# Predictions of a model fitted to DFT for real and hypothetical materials (not calculations)

We ran ML-HSE06 on Zr$_{3}$Cd$_{4}$Ag$_{6}$Se$_{2}$S$_{11}$ (Cc) and found that its reflectivity below the band gap is 0.173.